{"formula": "(C2F4)5(C2IF3)", "sg": "P1", "xc": "ML-r²SCAN", "remark": "without LO-TO splitting", "highest zone-center phonon frequency [cm-1]": 1588}
{"formula": "MgZnIn4Sn2N8", "sg": "Pm", "xc": "ML-r²SCANh", "remark": "without LO-TO splitting", "highest zone-center phonon frequency [cm-1]": 676}
{"formula": "Sr2Y2Se5", "sg": "P-1", "xc": "ML-r²SCAN+rVV10", "remark": "without LO-TO splitting", "highest zone-center phonon frequency [cm-1]": 213}
{"formula": "tetragonal Rb2KNiF6", "sg": "I4/mmm, No. 139", "xc": "ML-r²SCAN+U", "remark": "without LO-TO splitting", "highest zone-center phonon frequency [cm-1]": 611}